Estimated by a model fitted to DFT

estimated r2SCAN+rVV10 gives hexagonal Hf5Si3(10-11) on hexagonal CaIn2P2(10-10) (remark: this method failed a lab check: work of separation) a work of separation of 1.95 J/m^2. estimated r2SCAN+rVV10 predicts that I4/mmm TiAl3(112) on P21/m ZrS3(001) (remark: this method failed a lab check: work of separation) has a work of separation of 1.16 J/m^2. estimated r2SCAN+rVV10 gives orthorhombic Ir3Si4(100) on hexagonal NbN(10-11) a work of separation of 3.71 J/m^2. estimated r2SCAN+rVV10 predicts that P42/mnm TaO2(101) on Pm-3m YbPd(110) has a work of separation of 2.11 J/m^2.